Machine-learning estimates for known or invented materials (not first-principles results)

AlVO4 in Pbcn, O migration by the vacancy mechanism, charge: -2, path: the easiest by ML-HSE06 on a learned potential's paths -> activation energy for migration 1.0 eV